About these data: all values are estimated by a machine-learned model of the named method and are neither calculated nor measured. Some random noise has been added.

As for an extra Sc atom between lattice sites at the boundary between Si(001) and a film of amorphous ErLaO3 (remark: an idealized interface; a learned potential made the glass), the interfacial segregation energy with ML-predicted r2SCAN comes out at -5.1 eV.
For the Pt interstitial at the buried interface of NbN (rock salt)-covered Si(001) (remark: an idealized interface), ML-predicted r2SCAN gives the interfacial segregation energy as -1.5 eV.
ML-predicted r2SCAN puts the segregation energy for the O interstitial at the Si(111) face beneath a layer of Pd2Ge (remark: an idealized interface) at -0.36 eV.
When an interface between Pb and Si(110) containing the Be-on-Si substitution (remark: an idealized interface) is treated with ML-predicted r2SCAN, the segregation energy (energy change on moving the dopant from inside the semiconductor to its most stable interface site) is -1.29 eV.
Applied to one N atom in an interstitial position at the interface of V3Si on SiGe(001) (remark: an idealized interface), ML-predicted r2SCAN gives the interfacial segregation energy (energy at the preferred interface site, taking the semiconductor interior as zero) as about -2.32 eV.
The interfacial segregation energy (energy at the preferred interface site, taking the semiconductor interior as zero) that ML-predicted r2SCAN assigns to one Sb atom in place of a host Si atom at the interface that SiGe(110) forms with Sc (hcp) (remark: an idealized interface) is about -1.33 eV.
Question: For As occupying one Si site at the Si(001) face beneath a layer of amorphous Al2Mg2O5 (remark: an idealized interface; a learned potential made the glass), what is the segregation energy per dopant atom in ML-predicted r2SCAN? Answer: -0.5 eV.
Entry for an interstitial Mn atom at the buried interface of RhGe-covered Ge(001) (remark: an idealized interface): ML-predicted r2SCAN interface segregation energy (lowest-energy interface site minus semiconductor bulk site) = -2.8 eV.
The ML-predicted r2SCAN prediction for the segregation energy (best interface site versus semiconductor bulk, negative values favour pile-up) of interstitial H at the Si(001) face beneath a layer of ZrW2 (relaxed from COD 1540828) (remark: an idealized interface) is -1.49 eV.
Within the ML-predicted r2SCAN approximation, the segregation energy per dopant atom for the Ru/Ge(001) heterointerface hosting a substitutional B atom (remark: an idealized interface) takes the value -0.5 eV.
Using ML-predicted r2SCAN, we find that the dopant segregation energy (positive if the dopant prefers the semiconductor interior to every interface site) for substitutional Bi at the plane of contact between amorphous TiZrO4 and Ge(001) (remark: an idealized interface; a learned potential made the glass) is -0.1 eV.
With exchange and correlation described by ML-predicted r2SCAN, the energy of segregation (dopant at the optimal interface site minus dopant in the semiconductor) for Mo2C on Si(110) with the B-on-Si substitution at the interface (remark: an idealized interface) is -0.9 eV.
The ML-predicted r2SCAN number for the dopant segregation energy of Pd at an interstitial site at the interface that Si(001) forms with NbRh3 (remark: an idealized interface) is -1.5 eV.
